# Properties predicted by machine learning (not first-principles results)

At the ML-r2SCAN meta-GGA level, the (107) surface of CaSb2S2F4 (space group I4/mmm) shows a specific surface energy of 0.26 J/m2.
At the ML-r²SCAN with HSE06's shift level, amorphous Si0.81Ti0.13Mg0.06O1.94 (remark: a learned potential made the glass; this method failed a lab check) shows a predicted Tauc-plot optical bandgap of 4.76 eV.